{"formula": "type-VII clathrate SrB3C3", "xc": "ML-PBEsol", "K_0 [GPa]": 198}
{"formula": "InFe3V2", "sg": "P4/mmm, no. 123", "xc": "ML-r²SCAN", "K_0 [GPa]": 119}
{"formula": "ordered Ga0.5Al1.5Te3", "sg": "Pmn2_1, no. 31", "xc": "ML-r²SCAN", "K_0 [GPa]": 22.8}
{"formula": "BiGaO2", "sg": "P6_3/mmc, no. 194", "xc": "ML-r²SCAN", "K_0 [GPa]": 148}
{"formula": "Au6Ba5", "sg": "Cmmm, no. 65", "xc": "ML-r²SCAN", "K_0 [GPa]": 35.2}
{"formula": "AlGaSr2O5", "sg": "Cmc2_1, no. 36", "xc": "ML-r²SCAN", "K_0 [GPa]": 109}
{"formula": "Pd2SiO4", "sg": "Fd-3m, no. 227", "xc": "ML-r²SCAN+U", "K_0 [GPa]": 192}
{"formula": "Al4GaAu3Y2", "sg": "P-4m2, no. 115", "xc": "ML-r²SCAN", "K_0 [GPa]": 107}
{"formula": "Ir2Ga2Al2ScHo2", "sg": "P1, no. 1", "xc": "ML-r²SCAN", "K_0 [GPa]": 111}
{"formula": "MgPt3Si4", "sg": "R3", "xc": "ML-r²SCAN", "K_0 [GPa]": 159}
{"formula": "Bi3O3N", "sg": "Pmc2_1, no. 26", "xc": "ML-r²SCAN", "K_0 [GPa]": 33.4}
{"formula": "TePtN2O8", "sg": "R-3c, no. 167", "xc": "ML-r²SCAN", "K_0 [GPa]": 57}
{"formula": "LaBIn4", "sg": "Cmcm", "xc": "ML-r²SCAN", "K_0 [GPa]": 62}
{"formula": "YNd3O6", "sg": "Cmc2_1, no. 36", "xc": "ML-r²SCAN", "K_0 [GPa]": 130}
{"formula": "Cu3CoGaGe", "sg": "P4mm", "xc": "ML-r²SCAN", "K_0 [GPa]": 142}
{"formula": "Zn2MgTe3", "sg": "Cmc2_1, no. 36", "xc": "ML-r²SCAN", "K_0 [GPa]": 45.0}